According to ML-r2SCAN+rVV10, In(101) on V2C(111) (ζ-Fe2N structure) (remark: this method failed a lab check) has an ideal work of separation (W_sep) of 2.43 J m⁻².

According to ML-r²SCAN, a neutral vacant In site (Va_In) in Ba2In3GaP24 (No. 31) (In-rich) has an E_form of 2.36 eV.

At the ML-r2SCAN with HSE06's shift level, amorphous Zr72Hf10Al9Si9 oxynitride with 41% N (remark: a learned potential made the glass; this method failed a lab check) shows an estimated Tauc gap of 3.33 eV.

At the ML-r²SCAN level, Sr4Dy2MgGa2Si8 (No. 100) (remark: without LO-TO splitting) shows a highest phonon wavenumber at q = 0 (without LO–TO splitting) of 406 cm⁻¹.

At the ML-r2SCAN+rVV10 level, Mo(110) deposited on N-terminated TaN(10−12) (tungsten carbide type) (remark: this method failed a lab check) shows an ideal work of separation (W_sep) of 3.68 J m⁻².

At the ML-r²SCAN level, the interface between Au3Ti and a-HfSiO4 (remark: a learned potential made the glass) shows an unrelaxed W_sep of 1.14 J m⁻².

At the ML-r²SCAN level, SrPu2N4 (No. 36) shows an estimated band-gap energy of 0.12 eV.

According to ML-r²SCAN, the Ga_Sr–Sr_Ga double antisite in Sr3Ga7 (No. 229) (charge: 0) has an antisite pair formation energy (nearby sites) of 2.19 eV.

According to ML-r2SCAN+rVV10 with HSE06 band edges, NiAl(110) on ScPO4(100) (zircon structure) has an n-type SBH of 1.98 eV.

At the ML-r2SCAN+rVV10 with HSE06 band edges level, a Fm-3m Ag(111) contact to F-43m BeSe(110) (remark: this method failed a lab check) shows an n-type SBH of 1.43 eV.

At the ML-r2SCAN with HSE06's shift level, amorphous ZnO–TiO2–Al2O3 (60.5 mol% ZnO, 36.9 mol% TiO2, 2.6 mol% Al2O3) (remark: a learned potential made the glass; this method failed a lab check) shows an estimated Tauc gap of 4.02 eV.

At the ML-G0W0 with spin-orbit coupling level, Zn5BeTe4Br4 (No. 111) shows an estimated band-gap energy of 3.15 eV.

At the ML-RPBE level, Ti4Fe4Hg(001) (No. 129) shows a DFT (RPBE) adsorption energy for C* of 3.43 eV.

At the ML-r²SCAN level, Ir10Cu2Fr16Be12Cd2Al3 (No. 8) shows an estimated band-gap energy of 0.00 eV.

At the ML-r2SCAN+rVV10 level, P2/c YTaO4(001) deposited on P4mm BaTiO3(110), coincidence cell 2 (remark: this method failed a lab check) shows a separation work of 1.69 J m⁻².

At the ML-r2SCAN+rVV10 with HSE06 band edges level, Bi(0001) on AlF3(01−12) (rhombohedral trifluoride structure) shows an n-type SBH of 1.71 eV.

According to ML-r²SCAN, Lu2Mn12P7 (P-6) has a compression modulus of 95 GPa.

According to ML-r2SCAN+rVV10, a bilayer of Ta2TeS6 (remark: this method failed a lab check) has an interfacial work of separation of 0.308 J m⁻².

At the ML-r²SCAN level, Bi3Ir on amorphous HfSiO4 with 4.5 O/nm² between them (remark: a learned potential made the glass) shows an unrelaxed W_sep of 1.15 J m⁻².

According to ML-HSE06, TlMgPS4 (No. 62) has an electronic dielectric constant of 4.99.

According to ML-r²SCAN, MnCoSi2(100) (No. 4) has a r2SCAN-calculated sulfur adsorption energy ΔE_S of -1.34 eV.

According to ML-r2SCAN+rVV10 with HSE06 band edges, Pnma GeSe(100) with an I4/mmm CaO2(001) overlayer has a valence band lineup (film measured from the substrate) of -1.42 eV.

At the ML-r²SCAN level, Sr2TiSi(001) (No. 86) shows a work function φ of 2.71 eV.

At the ML-r²SCAN level, Y5RhZn4 (P4/mmm) shows an unscreened plasma frequency of 3.84 eV.

At the ML-r2SCAN+rVV10 with HSE06 band edges level, HfS2 monolayer contacted by Zr(10-10) (remark: this method failed a lab check) shows an n-type SBH of 0.48 eV.

According to ML-r2SCAN and HSE06, BaAl2Te4 (P4/nbm) has an εs of 9.2.

According to ML-r2SCAN+rVV10, MgGaAsTe(001) (No. 29) has a γ_surf of 0.58 J m⁻².

At the ML-r2SCAN+rVV10 level, P-62m TaN(10-11) deposited on R-3m CuAlO2(01-12) (remark: this method failed a lab check) shows a separation work of 1.65 J m⁻².

At the ML-r²SCAN level, Ti5Mn4Sn (No. 123) shows an estimated band-gap energy of 0.00 eV.

At the ML-r²SCAN level, Y2ScNi9 (No. 166) shows a compression modulus of 150 GPa.

According to ML-r²SCAN, BaLaSn3(110) (No. 63) has a work function φ of 3.31 eV.

At the ML-HSE06 level, Sr2Al2Se5(20-1) (No. 15) (from the bulk band edges) shows an E_vac − E_VBM of 5.77 eV.